Estimated by a model fitted to DFT

m-ZrO2, W_Zr-C_i pair by surrogate HSE06 (remark: shallow levels aren't counted) → -2/-3 level below the conduction band minimum 0.19 eV
4H-SiC, nearest-neighbour configuration of the Al-on-C substitution and Cd substituting for C by ML-estimated HSE06 (remark: shallow levels aren't counted) → -2/-3 charge-state transition energy above the VBM 2.81 eV
silicon, S_Si substitutional defect adjacent to an extra Cu atom between lattice sites by ML-estimated HSE06 (remark: shallow levels aren't counted) → thermodynamic +1/0 level above the valence band 0.83 eV
hexagonal BN, Cr_i defect and the P_N substitutional defect side by side by ML-HSE06 → binding energy (positive if they attract) (P_N(0) + Cr_i(0) → P_N–Cr_i(0)) 1.66 eV
HfSiO4 in I41/amd, interstitial W atoms in charge state +3, zircon-type by ML-r2SCAN → activation energy for migration 1.09 eV
tetragonal OSn, vanadium diffusing interstitially, q=+2 by ML-predicted HSE06 → migration barrier 1.11 eV
zinc-blende ZnS, C atom occupying a Zn site paired with Na in place of one Zn atom by estimated HSE06 (remark: shallow levels aren't counted) → transition level for -1/-3 relative to the VBM 3.26 eV
rhombohedral LaAlO3, Br_O-Nb_Al pair by estimated HSE06 → binding energy of the pair in charge state +1 0.36 eV
rutile SnO2, In occupying one Sn site as a nearest neighbour of one Si atom in place of a host Sn atom by ML-HSE06 → complex binding energy with E_F at the valence band's top 0.38 eV
α-Al2O3, F at an interstitial site with Ge occupying one Al site as its nearest neighbour by ML-estimated HSE06 (remark: shallow levels aren't counted) → charge transition level (+1/0) below the conduction band minimum 6.81 eV
fluorite CaF2, nearest-neighbour pair of the N interstitial and one Y atom in place of a host Ca atom by ML-estimated HSE06 (remark: shallow levels aren't counted) → energy of the 0/-2 transition above the valence band top 9.22 eV
wurtzite GaN in P63mc, F at a N site paired with Nb substituting for Ga by surrogate HSE06 → pair binding energy (F_N(+2) + Nb_Ga(+1) → F_N–Nb_Ga(+3)) -0.89 eV
zinc-blende InP in F-43m, Ti-on-In substitution next to Sn occupying one In site by estimated HSE06 → binding energy in the neutral charge state -0.01 eV
monoclinic HfO2, Nb at a site normally held by Hf as a nearest neighbour of the Cu_i defect by surrogate HSE06 (remark: shallow levels aren't counted) → transition level below conduction band (0/-2) 0.56 eV
GaSb, Sc_Ga–V_Ga pair carrying total charge +3, zinc-blende by ML-estimated r2SCAN → rate-limiting migration barrier 1.75 eV
HfZrO4 in Pc, N on O's site next to Na on Zr's site, an ordered alloy by ML-estimated HSE06 (remark: shallow levels aren't counted) → ε(+2/+1) − E_V 1.64 eV